Crystal & Symmetry & Functional & Result \\
\hline
intermetallic Pr4CoNi & Pmc2_1 & ML-r2SCAN, quasi-harmonic to first order & mean linear thermal expansion coefficient at 300 K from r2SCAN 10.1 ppm/°C \\
yttrium(III) fluoride & Cmcm & ML-r2SCAN, quasi-harmonic to first order & mean linear thermal expansion coefficient at 300 K from r2SCAN 13.7 ppm/°C \\
zinc diphosphide & Pna2_1 & ML-r²SCAN & mean linear CTE at 300 K 6.8 ppm/°C \\
Ba4ScWReO12 & R3m & ML-r²SCAN & mean linear CTE at 300 K 11.1 ppm/°C \\
intermetallic Ta2MnSn & I4mm & ML-r²SCAN & mean linear CTE at 300 K 8.2 ppm/°C \\
calcium nickel silicide (CaNi2Si) & P6_3/mmc & ML-r2SCAN, quasi-harmonic to first order & mean linear thermal expansion coefficient at 300 K from r2SCAN 11.8 ppm/°C \\
ZrRhO2N & Cc & ML-r2SCAN, quasi-harmonic to first order & mean linear thermal expansion coefficient at 300 K from r2SCAN 4.6 ppm/°C \\
CdZrMg3H3F9 & R3 & ML-r2SCAN, quasi-harmonic to first order & mean linear thermal expansion coefficient at 300 K from r2SCAN 16.5 ppm/°C \\
Zr7Mg2CuC3N6 & F-43m & ML-r2SCAN+rVV10, quasi-harmonic to first order & mean linear thermal expansion coefficient at 300 K from r2SCAN 7.7 ppm/°C \\
aluminum telluride (Al3Te5) & P-1 & ML-r2SCAN, quasi-harmonic to first order & mean linear thermal expansion coefficient at 300 K from r2SCAN 12.6 ppm/°C \\
Tm6Cu16Ga7 & Fm-3m & ML-r2SCAN, quasi-harmonic to first order & mean linear thermal expansion coefficient at 300 K from r2SCAN 14.4 ppm/°C \\
niobium carbide (Nb10C7) & C2/m & ML-r2SCAN, quasi-harmonic to first order & mean linear thermal expansion coefficient at 300 K from r2SCAN 4.8 ppm/°C \\
Zn4CrGe2O11 & R-3 & ML-r2SCAN, quasi-harmonic to first order & mean linear thermal expansion coefficient at 300 K from r2SCAN 9.3 ppm/°C \\
ZrScZn2Ni3Ir3 & Cmcm & ML-r2SCAN, quasi-harmonic to first order & mean linear thermal expansion coefficient at 300 K from r2SCAN 9.6 ppm/°C \\
ZnSnP2O7 & P-1 & ML-r2SCAN, quasi-harmonic to first order & mean linear thermal expansion coefficient at 300 K from r2SCAN 11.2 ppm/°C \\
NH4VBr3 & P6_3 & ML-r²SCAN & mean linear CTE at 300 K 23.9 ppm/°C \\